# Values estimated by a neural network for real and hypothetical materials (not simulated directly)

| Compound | Space group | Theory | Result |
|---|---|---|---|
| CaLaGaVO$_{6}$ | Pc | ML-r²SCAN+U | vibrational free energy at 600 K -51 meV per atom |
| Nd$_{2}$Zn(SO$_{4}$)$_{2}$(TeO$_{3}$)$_{2}$ | P-1 | ML-r²SCAN | crystal density 4.8 g cm⁻³ |
| YBiTi$_{6}$ | Fm-3m | ML-r²SCAN | magnetization M 0.00 μB per atom |
| Ca$_{2}$InGaPd$_{2}$ | I-4m2 | ML-r²SCAN | interband ε$_{2}$ at 1 eV 29 |